Surrogate-model predictions

{"formula": "film of cubic PrH2(111) on cubic Pd(100)", "xc": "ML-r2SCAN+rVV10", "separation work [J/m2]": 3.34}
{"formula": "P213 CoSi(110) on Im-3m Mo(110)", "xc": "ML-r2SCAN+rVV10", "separation work [J/m2]": 4.49}
{"formula": "film of cubic Mo(100) on hexagonal VP(10-10)", "xc": "ML-r2SCAN+rVV10", "separation work [J/m2]": 3.92}
{"formula": "P42/mbc SeO2(100) on R-3c TeO3(0001)", "xc": "ML-r2SCAN+rVV10", "separation work [J/m2]": 0.82}
{"formula": "film of cubic LaN(100) on orthorhombic ZnGeN2(010)", "xc": "ML-r2SCAN+rVV10", "separation work [J/m2]": 2.63}
{"formula": "Pm-3m ZrRu(111) on P-421m BaS3(100)", "xc": "ML-r2SCAN+rVV10", "remark": "this method failed a lab check: work of separation", "separation work [J/m2]": 3.15}
{"formula": "P42/mnm IrO2(100) on F-43m LuNiSb(110)", "xc": "ML-r2SCAN+rVV10", "remark": "this method failed a lab check: work of separation", "separation work [J/m2]": 3.69}
{"formula": "V(110) deposited on PbF2(110)", "xc": "ML-r2SCAN+rVV10", "remark": "this method failed a lab check: a work of adhesion's change between two substrates", "ideal work of separation (W_sep) [J/m2]": 1.83}